Estimated by a model fitted to DFT

* CaTi2O4(001) [Cmcm]/Ta(110) [Im-3m] interface: estimated r²SCAN+rVV10 interfacial work of separation 2.6 J m-2